Estimated by a model fitted to DFT

* fcc Ag (100) on a CdSb-type ZnAs (010) substrate: ML-estimated r2SCAN+rVV10 (remark: this method failed a lab check: work of separation) work of separation 1.43 J/m²
* rock-salt ThP (100) on a rhombohedral RbHoS₂ (0001) substrate: ML-estimated r2SCAN+rVV10 (remark: this method failed a lab check: work of separation) work of separation 0.17 J/m²